Rough figures, taken from calculations and perturbed at random

Q: What does approximate HSE06 give for a nearest-neighbor pair of Si in place of one Zr atom and Sc in place of one Zr atom in monoclinic ZrO2 (remark: some electrons of Sc_Zr–Si_Zr(-2) may be the host's own)?
A: The fixed-charge binding energy (q = -2) is 0.75 eV.

Q: What does approximate HSE06 give for He_int^0 in bixbyite Sc2O3?
A: The kinetic barrier to long-range diffusion (in all three dimensions) is 0.84 eV.

Task: estimate the approximate HSE06 result for the nearest-neighbour configuration of the N_O substitutional defect and F at a site normally held by O in HfZrO4 [Pc] (an ordered alloy) (remark: the host may rearrange around F_O–N_O(+6); F_O–N_O(+6) may not be converged; the host may rearrange around N_O(+7); N_O(+7) may not be converged).
Answer: Fermi-level-dependent binding energy at the host's own trapped hole's level -0.79 eV

Task: estimate the approximate HSE06 result for N on O's site next to Ti on Hf's site in monoclinic HfO2.
Answer: binding energy when E_F lies at the conduction band's bottom -0.61 eV

Task: estimate the approximate HSE06 result for the +3 state of the Au interstitial in rutile GeO2.
Answer: migration barrier (along [0 0 1]) 0.69 eV

Q: What does approximate HSE06 give for the first-neighbour pair formed by one Mg atom in place of a host Si atom and substitutional Mg on the Si site in beta-Si3N4 (remark: the host may rearrange around Mg_Si–Mg_Si(+1); a lower state of Mg_Si–Mg_Si(+1) may be missing)?
A: The energy released by the reaction Mg_Si(0) + Mg_Si(0) + h⁺ → Mg_Si–Mg_Si(+1) is 1.62 eV.

Q: What does approximate HSE06 give for the Al_Si-V_C complex in 4H-SiC?
A: The association energy for Al_Si(-1) + v_C(+1) → Al_Si–v_C(0) is 0.97 eV.

Q: What does approximate HSE06 give for the Be-on-Ga substitution with the S_O substitutional defect as its nearest neighbour in β-Ga2O3?
A: The stabilization energy of the pair in Be_Ga(-1) + S_O(0) → Be_Ga–S_O(-1) is 0.47 eV.